Surrogate-model predictions for materials that may not exist (not calculations)

At the ML-r2SCAN with HSE06 band edges level, a Te dopant on a N site in MgB9N (space group No. 166) (remark: further charges may be stable) shows a (0/+) charge transition level above the VBM of 2.28 eV. At the ML-r2SCAN with HSE06 band edges level, a Ru dopant on an O site in Sc3FeO6 (space group No. 1) (remark: further charges may be stable) shows a (0/+) charge transition level above the VBM of 2.59 eV. At the ML-r2SCAN with HSE06 band edges level, P on S's site in Ga2S3 (space group P61) (remark: further charges may be stable) shows a (0/+) charge transition level above the VBM of 0.31 eV. According to ML-HSE06, N on O's site in CaSn(BO3)2 (space group R-3) (remark: further charges may be stable) has a (0/+) charge transition level above the VBM of 1.59 eV.